amorphous Ta33Y26Sc21Zr20 oxide was studied in ML-r²SCAN (remark: a learned potential made the glass), where its static relative permittivity ε_r equals 20.9. Within ML-r2SCAN+rVV10 with HSE06 band edges, the Se self-interstitial (Se_i) in orthorhombic Y3SbSe6 (Cmc2_1) (defect formation energy minimized over growth conditions) (remark: further charges may be stable) is found to have a formation energy for E_F in the middle of the band gap of 0.92 eV. the a-HfO2–Bi3Ta interface, with 4.5 interfacial O atoms per nm² was studied in ML-r²SCAN (remark: a learned potential made the glass; this method failed a lab check), where its effective work function equals 4.57 eV. Within ML-r²SCAN, monoclinic Rh5Cu9Zn2Zr8 (Cm) is found to have a predicted bandgap of 0.00 eV.